Machine-learning estimates, not calculations

{"compound": "SiC (silicon carbide)", "space_group": "P63mc, No. 186", "system": "vacancy-assisted diffusion of substitutional H on Si sites, 4H, +1 charge state", "method": "estimated r2SCAN", "migration barrier [eV]": 3.83}
{"compound": "GaN (gallium(III) nitride)", "system": "diffusion of interstitial Sn, neutral", "method": "surrogate r2SCAN", "migration barrier [eV]": 1.41}
{"compound": "HfZrO4 (HZO)", "space_group": "Pc, No. 7", "system": "Ge–La defect pair (GeZr–LaHf), alloy in an ordered configuration", "method": "surrogate HSE06", "association energy (Ge_Zr[0] + La_Hf[-] ⇌ (Ge_Zr–La_Hf)[-], positive = bound) [eV]": 0.42}
{"compound": "Ge (germanium)", "system": "S–Li defect pair (S_Ge–Li_i)", "method": "estimated HSE06", "association energy (neutral defects, positive = bound) [eV]": 0.61}